{"formula": "BaCu4P2", "sg": "R-3m", "xc": "ML-r2SCAN", "remark": "without LO-TO splitting", "highest optical phonon frequency at Γ [cm-1]": 309}
{"formula": "TiSi31", "sg": "I-43m", "xc": "ML-r2SCAN", "G-modulus [GPa]": 60}
{"formula": "Fm-3m NdTe(100) on Cmc21 Si2P2O(110)", "xc": "ML-r2SCAN+rVV10", "remark": "this method failed a lab check", "interfacial work of separation [J/m^2]": 1.3}
{"formula": "Y3Sc7Cu8Pd6Ru3Pt3", "sg": "Pm", "xc": "ML-r2SCAN", "free-carrier plasma frequency [eV]": 2.9}
{"formula": "crystalline MoTa on top of amorphous ZrO2, with 2 interfacial O atoms per nm²", "xc": "ML-r2SCAN", "remark": "a learned potential made the glass; this method failed a lab check", "effective gate work function φm,eff [eV]": 3.9}
{"formula": "Nb4N5", "sg": "I4/m", "case": "(1 0 1) surface", "xc": "ML-r2SCAN", "surface formation energy [J/m^2]": 1.8}
{"formula": "amorphous AlSiON (22.5 at.% Al, 17 at.% Si, 46 at.% O and 14.5 at.% N)", "xc": "ML-r2SCAN", "remark": "a learned potential made the glass", "formation energy [eV/atom]": -2.5}
{"formula": "ordered AgAlTe0.5Se1.5", "sg": "C2", "case": "T = 300 K", "xc": "ML-r2SCAN", "lattice contribution to thermal conductivity in the isotopically pure limit [W/m-K]": 0.7}